{"compound": "a-Si-Mg-La-O-N (cation ratio Si:Mg:La = 82:13:5, N/(N+O) = 0.07)", "method": "ML-r2SCAN", "remark": "a learned potential made the glass", "per-atom formation energy [eV atom⁻¹]": -2.8}
{"compound": "triclinic Mo3Ag2Se4", "space_group": "P-1", "method": "ML-r2SCAN", "formation energy per atom [eV atom⁻¹]": -0.4}
{"compound": "CsRb3Sc12O20", "space_group": "P21/m", "method": "ML-r2SCAN", "formation energy per atom [eV atom⁻¹]": -3.5}
{"compound": "Bi(0001) on BaF2(111) (fluorite structure)", "method": "ML-r²SCAN+rVV10 with HSE06 band edges", "barrier height Φ_Bn [eV]": 3.9}
{"compound": "monoclinic Hf2In2O7", "space_group": "C2/m", "system": "substitutional beryllium impurity at the indium site (BeIn)", "method": "ML-r²SCAN with HSE06 band edges", "remark": "further charges may be stable", "acceptor level (0/-1) above E_v [eV]": 1.5}
{"compound": "(110) cubic Al2Li4La3 surface", "space_group": "Fm-3m", "method": "ML-r2SCAN", "work function φ [eV]": 3.0}
{"compound": "Hf(OH)2", "space_group": "I4122", "method": "ML-r²SCAN+U", "bulk modulus [GPa]": 120}
{"compound": "monoclinic HgNa2S2", "space_group": "P21/c", "method": "ML-r²SCAN+rVV10", "predicted energy gap [eV]": 2.3}
{"compound": "(11-2) trigonal Hf3NaTe6 surface", "space_group": "P-3m1", "method": "ML-r2SCAN", "work function φ [eV]": 4.3}
{"compound": "P63/mmc NbSe2(0001) on P-3m1 La2O3(0001)", "method": "ML-r²SCAN+rVV10 with HSE06 band edges", "remark": "this method failed a lab check", "barrier height Φ_Bn [eV]": 4.3}
{"compound": "PtGa2 contact on 6H-SiC(000-1)", "method": "ML-r2SCAN", "energy per unit interface area [J/m^2]": 1.6}
{"compound": "TaMn6V2Ga3O18", "space_group": "P21/c", "system": "(110) surface", "method": "ML-r²SCAN+U", "ionization potential [eV]": 5.3}
{"compound": "(011) orthorhombic S2Ir2Ge surface", "space_group": "Immm", "method": "ML-r2SCAN", "work function φ [eV]": 5.0}
{"compound": "GaAs0.5Sb0.5/Hg0.4375Mg0.5625S0.8125Se0.1875 on Hg0.3125Cd0.6875S(001)", "method": "ML-HSE06+SOC", "remark": "this method failed a lab check", "CBM of Hg0.4375Mg0.5625S0.8125Se0.1875 relative to GaAs0.5Sb0.5 [eV]": -0.4}
{"compound": "β-(Al0.25Ga0.75)2O3/β-(Al0.75In0.25)2O3 interface, strained to β-Al0.75Ga1.25O3 (001)", "method": "an ML model of a dielectric-dependent hybrid+SOC", "remark": "this method failed a lab check", "CBM of β-Al1.5In0.5O3 relative to β-Al0.5Ga1.5O3 [eV]": 0.3}
{"compound": "tetragonal ZnMgSe2", "space_group": "P-4m2", "system": "substitutional aluminum impurity at the zinc site (AlZn)", "method": "ML-r²SCAN+rVV10 with HSE06 band edges", "remark": "further charges may be stable", "donor level (+1/0) above E_v [eV]": 2.9}